Estimates, from a fitted model

ML-estimated shear modulus G [gigapascals]
intermetallic ReTiV = 71
lithium magnesium fluoride LiMgF3 = 52
nickel fluosilicate (space group P-1) = 42.0
potassium lithium tantalum oxide KLi2TaO4 (space group Pnma) = 28.5
Ta2GeC = 106
TiZnSb2Pt2 = 46.2
strontium calcium cobalt arsenide Sr0.1Ca0.9Co1.86As2 = 43.1
Ba0.99Pb0.01SO4 (space group Pnma) = 20.7
LiSmGeO4 = 56
As3Ga = 34.0
Hf2GaN = 105
Cr2Ni = 98
gallium titanium palladium antimonide GaTiPd2Sb2 = 37.4
BaDy2Al2O7 (space group I4/mmm) = 101
Pd2PbS4 = 19.0
CsTiHO3 = 21.3
TiSbW (space group Im-3m) = 80
SbBMo = 110
intermetallic NiNb2 = 69
BaLa2SeO7 = 44.5
Sr2FeCu3O7 = 49.2
cerium europium oxide Ce0.9Eu0.1O1.925 = 78
intermetallic Tb0.15Dy0.85 = 23.2
Pt0.76Ru0.24O2 = 84
Mg6SiSn4 = 25.3
nickel orthotitanate = 75
Pd1.08Si0.3Cd0.7 = 43.3
Ce2Ti2O7 = 73
intermetallic ZrLaFe (space group P63/mmc) = 19.9
Cu4Pd3F20 = 21.8
Tb2Fe2CoO7 = 69
YPtSbO6 = 69